Estimates, from a fitted model

For each compound: ML-estimated fusion temperature [K]; ML-estimated formation enthalpy [eV per atom]; ML-estimated Young's modulus [gigapascals]
Cl₅K₃Zn: 780 -2.06 21.9
Au₅W: 1300 0.19 116
BaF₃K: 1300 -3.67 49.2
Al0.3In0.7CuP2Se6: 920 -0.35 36.1
AlP₂RbSe₆: 890 -0.69 25.4
Se₃Y₂: 1900 -2.14 66
Ba₂F₆Sn: 1100 -3.53 54
Hf₃SSb₂Te: 1800 -1.02 104
Br₄GaNa: 520 -1.33 14.4
F₇K₃Pt: 860 -2.44 37.6
NaCl-type OSc: 2800 -3.18 271
Br₆Co₂Sn: 630 -0.72 20.7
Na₈O₆Sn: 1400 -1.71 87
Al₁₂FeHo₄: 1500 -0.44 155
Au₃Hg₃LaSn₃Sr₃: 1200 -0.63 64
BaCdF₄: 1300 -3.28 64